Estimates for ideal, clean interfaces

According to surrogate r2SCAN+rVV10, Fm-3m Co2MnSn(110) on Pnma LaYO3(001) (remark: this method failed a lab check: work of separation) has a work of separation of 1.96 J/m². According to surrogate r2SCAN+rVV10, Cmcm TiSi2(021) on Cmcm LaRh(111) has a work of separation of 2.77 J/m².